# Values estimated by a neural network for real and hypothetical materials (not simulated directly)

We ran ML-r²SCAN on the (221) surface of Sc3SiN (Pm-3m) and found that its workfunction is 3.05 eV.

When a (20-1)-oriented surface of PdPt (C2/m) is calculated with ML-r²SCAN, the workfunction is 5.26 eV.

When a (001)-oriented surface of CLa$_6$P$_2$ (P2$_1$/c) is calculated with ML-r²SCAN, the workfunction is 2.58 eV.

We ran ML-r2SCAN+rVV10 on a (112)-oriented surface of Na$_5$S$_9$Sc$_4$ (I4/mmm) and found that its workfunction is 4.98 eV.